Machine-learning estimates, not calculations

Q: What does ML-predicted HSE06 give for Na on Al's site next to Y on Al's site in wurtzite AlN (remark: shallow levels aren't counted)?
A: The transition level above valence band (0/-1) is 1.28 eV.

Q: What does ML-HSE06 give for interstitial Cr with Te at a site normally held by O as its nearest neighbour in alpha-quartz GeO2 (remark: shallow levels aren't counted)?
A: The 0/-1 ionization level above the VBM is 5.38 eV.